These calculated values have been blurred a little, so none is exact

| formula | system | functional | remark | result |
|---|---|---|---|---|
| hexagonal La2O3 | F_O-Hf_La complex | approximate HSE06 | a level of Hf_La(0) may be missing | fixed-charge binding energy for F_O(+1) + Hf_La(0) → F_O–Hf_La(+1) 0.28 eV |
| 4H-SiC | Cl on C's site next to interstitial O | approximate HSE06 | - | binding energy when E_F lies at the conduction band's bottom 1.76 eV |